Surrogate-model predictions

With ML-HSE06, we obtain for Sr on the Hf site beside a K atom occupying a Hf site in monoclinic HfO2 an association energy for K_Hf(-1) + Sr_Hf(0) → K_Hf–Sr_Hf(-1) of 1.76 eV.
With surrogate HSE06, we obtain for the first-neighbour pair formed by a single Sc atom replacing Si and one Mg atom in place of a host Ge atom in zinc-blende SiGe (an ordered alloy) a binding energy of the -1 complex of 0.67 eV.
Calculations on Sc on Ga's site next to interstitial Li in monoclinic Ga2O3 with ML-predicted HSE06 yield a complex binding energy, Sc_Ga(0) + Li_i(+1) → Sc_Ga–Li_i(+1) of 0.06 eV.
Calculations on a nearest-neighbor pair of Hf substituting for Si and As substituting for Si in α-quartz SiO2 with ML-HSE06 (remark: shallow levels aren't counted) yield a ε(+1/-1) above the valence band maximum of 4.12 eV.
With ML-r2SCAN, we obtain for Fe atom at an interstitial site with charge +2 in SnO2 (space group P42/mnm) (rutile) a kinetic barrier to long-range diffusion of 0.62 eV.
With surrogate r2SCAN, we obtain for W migration by the interstitial mechanism in ZrO2 (space group P42/nmc) (tetragonal, charge +1) a migration barrier of 2.02 eV.
Calculations on Sn occupying one Si site paired with C at a site normally held by Si at nearest-neighbour distance in β-Si3N4 with ML-HSE06 yield a binding energy (positive if they attract) (Fermi level at the conduction band's bottom) of -0.78 eV.
With ML-estimated HSE06, we obtain for a complex of Se at a site normally held by S and As at a site normally held by S at nearest-neighbour separation in 2H-MoS2 (space group P63/mmc) a binding energy (positive if they attract) (As_S(0) + Se_S(0) → As_S–Se_S(0)) of -0.04 eV.
Calculations on Si-site Na with an adjacent Si vacancy in charge state +1 in 4H-SiC with surrogate HSE06 yield a migration enthalpy of 5.04 eV.
Calculations on vacancy-mediated I diffusion in Y2O3 (space group Ia-3) (bixbyite, on O's site, paired with a vacancy of O, charge +1) with ML-predicted r2SCAN yield a kinetic barrier to long-range diffusion of 2.96 eV.
Calculations on germanium at a gallium site beside a calcium atom occupying a gallium site in hexagonal GaN with surrogate HSE06 (remark: shallow levels aren't counted) yield a +1/0 level relative to the VBM of 0.18 eV.
Calculations on Al on Ti's site next to Sc on Ti's site in rutile TiO2 with ML-predicted HSE06 (remark: shallow levels aren't counted) yield a transition level for +1/0 relative to the VBM of 0.36 eV.
With surrogate HSE06, we obtain for Fe on Al's site next to O on N's site in wurtzite AlN (space group P63mc) a binding energy (positive if they attract) (between neutral defects) of 3.11 eV.
Calculations on the B interstitial [-1] in quartz-type GeO2 with ML-r2SCAN yield a migration barrier of 2.21 eV.
With surrogate HSE06, we obtain for C on Zn's site next to Ta on Zn's site in zinc-blende ZnS (space group F-43m) a binding energy (positive if they attract) (C_Zn(0) + Ta_Zn(+1) → C_Zn–Ta_Zn(+1)) of 0.53 eV.
With estimated HSE06, we obtain for the Fe_Al substitutional defect directly beside Na substituting for Al in sapphire (Al2O3) (remark: shallow levels aren't counted) a transition level above valence band (+1/0) of 0.71 eV.
Calculations on Ge in place of one B atom next to Hf at a B site in BN (space group F-43m) with estimated HSE06 yield a defect-pair binding energy for Ge_B(-1) + Hf_B(-1) → Ge_B–Hf_B(-2) of 1.44 eV.
Calculations on P on Si's site next to Te on O's site in Si2N2O (space group Cmc21) with ML-HSE06 (remark: shallow levels aren't counted) yield a CBM-referenced depth of ε(+1/-1) of 2.49 eV.
With surrogate HSE06, we obtain for vacancy-assisted Ca on Cd sites (with V_Cd) [-2] in zinc-blende CdTe a diffusion barrier of 1.26 eV.
Calculations on substitutional Nb on the Zr sublattice next to Re replacing a Si atom in zircon, ZrSiO4 with estimated HSE06 yield a binding energy with pair and constituents neutral of 0.66 eV.
With ML-HSE06, we obtain for a nearest-neighbor pair of Te at an O site and Ge on the In site in bixbyite In2O3 a binding energy of the pair in charge state +7 of -1.09 eV.
Calculations on S on Ge's site next to Zn on Ge's site in diamond-cubic Ge with estimated HSE06 yield a binding energy (positive if they attract) (S_Ge(+2) + Zn_Ge(-2) → S_Ge–Zn_Ge(0)) of 1.73 eV.
Calculations on a complex of substitutional In on the Ti site and Cl on the O sublattice at nearest-neighbour separation in tetragonal SrTiO3 with estimated HSE06 yield a complex binding energy with E_F at the host's own trapped hole's level of 0.18 eV.
With ML-HSE06, we obtain for one Re atom in place of a host In atom directly beside substitutional Si on the In site in zinc-blende InP (remark: shallow levels aren't counted) a transition level above valence band (+2/+1) of 0.79 eV.
With ML-HSE06, we obtain for an As atom occupying a C site paired with a Cu interstitial in diamond (C) a neutral complex dissociation energy of 2.6 eV.
With ML-HSE06, we obtain for mobile interstitial Ge in charge state +4 in CaF2 (fluorite-type) a long-range migration barrier of 2.49 eV.
Calculations on the +1 state of F on Se moving with a neighbouring V_Se in ZnSe (zinc-blende) with ML-r2SCAN yield an activation energy for migration of 2.2 eV.
Calculations on the nearest-neighbour pair of interstitial H and the Hf-on-Ga substitution in zinc-blende GaAs with surrogate HSE06 yield a binding energy (positive if they attract) (Hf_Ga(+1) + H_i(+1) → Hf_Ga–H_i(+2)) of -0.2 eV.
Calculations on the Sr_Cu–V_Cu complex in Cu (fcc) with ML-r2SCAN yield a migration barrier of 1.2 eV.
Calculations on a single Zr atom replacing Sc paired with interstitial K at nearest-neighbour distance in cubic Sc2O3 (space group Ia-3) with ML-predicted HSE06 (remark: shallow levels aren't counted) yield a thermodynamic charge transition level (0/-1) from the valence band of 5.67 eV.
Calculations on a nearest-neighbor pair of Mn on the Sn site and an As_Sn substitution in litharge-type SnO with ML-estimated HSE06 (remark: shallow levels aren't counted) yield a +1/0 level relative to the VBM of 0.25 eV.
With estimated HSE06, we obtain for a complex of the Ga vacancy and Ag substituting for Ga at nearest-neighbour separation in crystalline InGaZnO4, with Ga and Zn ordered in rows a fixed-charge binding energy (q = -2) of 0.64 eV.